Estimates from a network trained on simulations for known or invented materials (not first-principles results).

[ML-GGA-PBEsol] OFe2 (Fd-3m): electrical resistivity at 300 K = 39.6 μΩ cm
[ML-r²SCAN] LuOCl (P4/nmm) (remark: without LO-TO splitting): highest phonon wavenumber at q = 0 (without LO–TO splitting) = 558 cm-1
[ML-r²SCAN+rVV10] ZrNI in bilayer form (remark: this method failed a lab check): separation energy per unit area = 0.261 J/m2
[ML-r²SCAN] TiV9Zn8FeCu8 (R-3m): formation energy = -0.05 eV atom⁻¹